Machine-learning estimates for known or invented materials (not calculations)

When the Na(110)–TiSi2(001) (C49 structure) interface is calculated with ML-r²SCAN+rVV10 (remark: this method failed a lab check), the reversible work per unit area to separate the interface into two free surfaces is 1.10 J/m2.

When Ba2Fe2Ge3O11 (P312) is calculated with ML-DFT-HSE06, the high-frequency dielectric constant is 3.45.

We ran ML-DFT-r2SCAN on hexagonal Sc6RhSb2 (P-62m) and found that its plasma energy ħω_p is 2.00 eV.

When the Bi(i) defect in orthorhombic bismuth sulfide (Pnma) (Δμ at the growth limit of lowest defect ΔHf) is calculated with ML-r²SCAN+rVV10 with HSE06 band edges (remark: further charges may be stable), the E_form (EF at midgap) is 0.64 eV.

When triclinic K2Ca2Si5O13 (P-1) is calculated with ML-DFT-r2SCAN, the estimated band gap is 5.31 eV.

When I4/mcm CuAl2(101) on Pm-3m CsHgF3(100) is calculated with ML-r²SCAN+rVV10 (remark: this method failed a lab check), the work per unit area to separate the interface into two free surfaces is 2.96 J/m2.

We ran ML-RPBE on a (100) slab of cubic PtBiP (P2_13) and found that its RPBE ΔE_ads(*N) is 1.11 eV.

When the V(P)^{×} defect in tetragonal Li3ScGa3P2N3 (I-42d) (under phosphorus-rich conditions) is calculated with ML-DFT-r2SCAN, the ΔEf is 3.57 eV.

We ran ML-DFT-r2SCAN on the V(Ni)^{×} defect in orthorhombic NdNi2In (Pmma) (under nickel-rich conditions) and found that its ΔEf is 0.71 eV.

We ran ML-DFT-r2SCAN on trigonal La8Sr10Si8O13 (P-3m1) (remark: without LO-TO splitting) and found that its highest Γ-point phonon frequency is 564 cm-1.

When 43Ta2O5–38La2O3–19Nb2O5 glass (mol%) is calculated with ML-r²SCAN+rVV10 (remark: a learned potential made the glass), the ΔE_form is -3.32 eV/atom.

When monoclinic Yb2OS2 (P2_1/c) is calculated with ML-DFT-r2SCAN, the formation energy per atom is -2.56 eV/atom.